A fitted model's guesses for known or invented materials (not simulated directly)

Q: What does ML-r2SCAN give for the a-Al$_{2}$O$_{3}$–Hf$_{3}$Ta interface (remark: a learned potential made the glass; this method failed a lab check)?
A: The effective work function is 3.66 eV.

Task: estimate the ML-r2SCAN result for the a-HfO$_{2}$–crystalline Re$_{3}$Cr interface, with 4.5 interfacial O atoms per nm² (remark: a learned potential made the glass; this method failed a lab check).
Answer: effective work function 4.54 eV

Q: What does ML-r2SCAN give for the a-ZrO$_{2}$–NbAl interface (remark: a learned potential made the glass; this method failed a lab check)?
A: The effective work function is 3.81 eV.

Q: What does ML-r2SCAN give for the a-Al$_{2}$O$_{3}$–largely disordered IrMg interface (remark: a learned potential made the glass; this method failed a lab check)?
A: The effective work function is 3.91 eV.

Task: estimate the ML-r2SCAN result for the a-SiO$_{2}$–AuIr interface (remark: a learned potential made the glass; this method failed a lab check).
Answer: effective work function 4.77 eV

Q: What does ML-r2SCAN give for the a-SiO$_{2}$–LaSc interface (remark: a learned potential made the glass; this method failed a lab check)?
A: The effective work function is 3.18 eV.

Task: estimate the ML-r2SCAN result for the a-ZrO$_{2}$–crystalline Ti$_{3}$ScN$_{4}$ interface (remark: a learned potential made the glass; this method failed a lab check).
Answer: effective work function 3.63 eV

Q: What does ML-r2SCAN give for crystalline ZnW on amorphous HfO2 (remark: a learned potential made the glass; this method failed a lab check)?
A: The effective work function is 3.89 eV.

Q: What does ML-r2SCAN give for the a-Al$_{2}$O$_{3}$–FeSc interface (remark: a learned potential made the glass; this method failed a lab check)?
A: The effective work function is 3.37 eV.

Task: estimate the ML-r2SCAN result for the a-HfSiO$_{4}$–Mg$_{3}$Ga interface (remark: a learned potential made the glass; this method failed a lab check).
Answer: effective work function 3.66 eV

Q: What does ML-r2SCAN give for the a-Al$_{2}$O$_{3}$–crystalline HfTaN$_{2}$ interface, with 4.5 interfacial O atoms per nm² (remark: a learned potential made the glass; this method failed a lab check)?
A: The effective work function is 4.50 eV.

Task: estimate the ML-r2SCAN result for the a-Al$_{2}$O$_{3}$–largely disordered LaSr interface, with 4.5 interfacial O atoms per nm² (remark: a learned potential made the glass; this method failed a lab check).
Answer: effective work function 3.08 eV